- amorphous Si₀.₄₈Al₀.₄₁Ti₀.₁₁O₁.₇₉₅: ML-r2SCAN+rVV10 (remark: a learned potential made the glass) formation energy E_f -3.06 eV/atom
- Zr₃Ti₆Nb₁₈FeNi₈ [C2/m]: ML-r2SCAN formation energy from the elements -0.12 eV/atom